Neural-network predictions for possibly hypothetical materials (not calculations)

crystal	symmetry	functional	intrinsic resistivity at 300 K [μΩ cm]
Ru$_4$B (ruthenium boride)	P$\bar{6}$m2, no. 187	ML-r²SCAN	25
MgNi2Zn	P63/mmc	ML-r²SCAN	9
CaCu2Ge2	I4/mmm	ML-r²SCAN	10
Ta$_4$CuC (tantalum copper carbide)	P$\bar{3}$m1, no. 164	ML-PBEsol	45
intermetallic NiAg$_3$	Ccce, no. 68	ML-r²SCAN	4.1
intermetallic Hf$_2$ReAl	Fm$\bar{3}$m, no. 225	ML-r²SCAN	29
intermetallic Hf$_4$MnCoIr$_2$	P1, no. 1	ML-PBEsol+SOC	47
Ca2Y5Co8Rh6	Fd-3m	ML-r²SCAN	56
TaNiP	Pnma	ML-PBEsol+SOC	42
intermetallic Pt$_3$Zn	R$\bar{3}$m, no. 166	ML-PBEsol+SOC	16
CaCoIrAs$_2$ (calcium cobalt iridium arsenide)	I$\bar{4}$m2, no. 119	ML-PBEsol	50
TaFe$_4$P$_2$ (tantalum iron phosphide)	P4$_2$/mnm, no. 136	ML-r²SCAN	68
TaWSi2	I-4m2	ML-r²SCAN	29
intermetallic RhNb$_2$	P3, no. 143	ML-PBEsol	84
intermetallic PtNb	P6$_3$/mmc, no. 194	ML-r²SCAN	26
intermetallic Ba$_6$RhPd$_3$	P2$_1$/c, no. 14	ML-r²SCAN	82
intermetallic BaNiCu	P2$_1$/m, no. 11	ML-r²SCAN	31
intermetallic La$_2$AgCo	P$\bar{1}$, no. 2	ML-PBEsol	108
CdHgOSe	Pca2$_1$, no. 29	ML-r²SCAN	86
LiIr2Cd	Fm-3m	ML-r²SCAN	10
intermetallic MgRh$_2$Ga$_2$	P4/mbm, no. 127	ML-r²SCAN	17
Ce$_2$Cu$_6$P$_5$ (cerium copper phosphide)	Cmcm, no. 63	ML-r²SCAN	64
LaTi$_3$N$_4$ (lanthanum titanium nitride)	Cmmm, no. 65	ML-r²SCAN	45
LaNbSi2	P21/m	ML-r²SCAN	45